Surrogate-model predictions for known or invented materials (not first-principles results):

According to ML-DFT (r2SCAN), Na4Y3BiO8 (space group R-3m) has a hole mass of 1.55 m_e.
According to ML-r²SCAN+rVV10, SnCs5SbP2 (space group Pnma) has a hole mass of 2.53 m_e.
According to ML-DFT (r2SCAN), ScBiCaO4 (space group Cmcm) has a hole mass of 0.94 m_e.
At the ML-DFT (r2SCAN) level, AcHI2 (space group P21/m) shows a hole mass of 1.79 m_e.